Output of a DFT surrogate for known or invented materials.

Cu host with S solute at T = 750 K | ML-r²SCAN | intergranular segregation free energy: -0.95 eV